Machine-learning estimates, not calculations

| compound | theory | remark | result |
|---|---|---|---|
| MnGa(001) on top of Ag3Sn(001) | ML-estimated r²SCAN+rVV10 | - | work per unit area to separate the interface into two free surfaces 2.4 J/m^2 |
| ZnSb2O6(100) on top of SnF4(001) | ML-estimated r²SCAN+rVV10 | - | work per unit area to separate the interface into two free surfaces 0.2 J/m^2 |
| C2 Ni5Ge3(100) on Pnnm NiSb2(101) | ML-estimated r²SCAN+rVV10 | - | work per unit area to separate the interface into two free surfaces 2.3 J/m^2 |
| Ti2InN(0001) on top of CuInSe2(101) | ML-estimated r²SCAN+rVV10 | this method failed a lab check: work of separation | work per unit area to separate the interface into two free surfaces 3 J/m^2 |
| LaOS(110) on top of Bi2O2Te(112) | ML-estimated r²SCAN+rVV10 | - | work per unit area to separate the interface into two free surfaces 1.7 J/m^2 |
| TbMg(100) on top of SrPd5(0001) | ML-estimated r²SCAN+rVV10 | - | work per unit area to separate the interface into two free surfaces 4 J/m^2 |
| TbMg(100) on top of ScGe(111) | ML-estimated r²SCAN+rVV10 | - | work per unit area to separate the interface into two free surfaces 2.3 J/m^2 |
| BaTe3(100) on top of Y6WO12(11-20) | ML-estimated r²SCAN+rVV10 | - | work per unit area to separate the interface into two free surfaces 0.4 J/m^2 |
| Fd-3m HfMo2(111) on P-3m1 SnS2(0001) | ML-estimated r²SCAN+rVV10 | this method failed a lab check: work of separation | work per unit area to separate the interface into two free surfaces 3.7 J/m^2 |
| Ti(0001)/HfSi(210) (FeB type) interface | ML-estimated r²SCAN+rVV10 | this method has passed no lab check, and failed one on pairs that react | reversible work per unit area to separate the interface into two free surfaces 3.8 J/m^2 |
| PbSe(111) on top of ZrSe2(0001) | ML-estimated r²SCAN+rVV10 | - | work per unit area to separate the interface into two free surfaces 0.3 J/m^2 |
| NdTe(100) on top of cubic C(110) | ML-estimated r²SCAN+rVV10 | this method failed a lab check: work of separation | work per unit area to separate the interface into two free surfaces 2.3 J/m^2 |
| Cu(100) on top of Mg(0001) | ML-estimated r²SCAN+rVV10 | - | work per unit area to separate the interface into two free surfaces 2.3 J/m^2 |
| Pd(111)/N-ended TaN(11−21) (ε-TaN structure) interface | ML-estimated r²SCAN+rVV10 | this method has passed no lab check, and failed one on pairs that react | reversible work per unit area to separate the interface into two free surfaces 3.1 J/m^2 |
| Y2BiO2(001) on top of TbAs(100) | ML-estimated r²SCAN+rVV10 | - | work per unit area to separate the interface into two free surfaces 1.5 J/m^2 |
| Au(001)/NiSi2(111) (fluorite type) interface | ML-estimated r²SCAN+rVV10 | this method has passed no lab check, and failed one on pairs that react | reversible work per unit area to separate the interface into two free surfaces 2.5 J/m^2 |